Estimates, from a fitted model

# ML-estimated linear thermal expansion coefficient [10⁻⁶/K]; ML-estimated volume per atom [Å³ per atom]
Sc0.5Tm1.5S3 is 10.1 22.4
Nb₀.₀₆Ta₀.₉₄C₀.₉₆₄ is 7.0 11.00
NaMn(TeO₄)₂ is 12.0 12.09
TaAlFe₂ is 8.0 12.90
Rb3Li(WO4)2 is 31.2 18.59
Sb(GaO₂)₃ [C2, no. 5] is 9.1 12.78
Tb₂Pt₂O₇ [Fd3̄m, no. 227] is 7.1 12.06
Sr₀.₉₂Fe₀.₀₈O is 13.3 16.86
EuB₀.₉₈Tl₀.₀₂N₂ [R3̄c, no. 167] is 8.1 12.19
Rb₃HoAlSbO₆ is 15.0 17.80
HoB₆ is 6.1 9.71
GaLuTe₂ is 15.6 29.0
Cd₃Ti₃Ni₁₀C₅ is 11.0 11.44
Cs₄Si₂₄ is 9.4 21.2
Ir₃SiO₈ [Pbcn, no. 60] is 5.6 10.10
Cd₂Si is 16.2 21.9
SrSm₂Ga₂Fe₂O₁₀ is 8.9 12.06
K₃Sb₂Br₃Cl₁₀ is 38.4 30.8
CaNaAlH6 [P-31c] is 16.5 10.74
Sc₂TeO₆ is 5.4 11.59
P2PbO7 is 9.9 13.38
Bi₆S₂O₁₅ is 12.3 14.64
BrSn₄ is 22.3 29.3
K₂MnO₃ is 21.5 15.42
Ti₂Cu₂.₉₇Ni₀.₀₃ [P4/nmm, no. 129] is 12.9 13.72
Si2Pt2PbO8 is 7.8 12.95
ReGe2 [P63/mmc] is 10.1 15.14
CsK₂F₁₂ is 38.3 17.29
Mn₀.₁Co₀.₉H₂O₂ is 16.5 8.13
NaCr(HfO₃)₂ is 9.1 11.42
Hf₄AuSe₇ is 10.7 22.6
O₀.₆₉Mg₀.₃₁ is 10.6 9.65